# Properties predicted by machine learning

Calculations on amorphous Hf85Ni15 oxide with ML-r2SCAN with HSE06's shift (remark: a learned potential made the glass; this method failed a lab check) yield a predicted Tauc gap of 4.9 eV.